* ZnBe3Te4 in P-43m, No. 215, diffusion of interstitial Zn, ion charge: 2, path: the easiest: ML-HSE06 on a learned potential's paths migration energy ΔEm 0.4 eV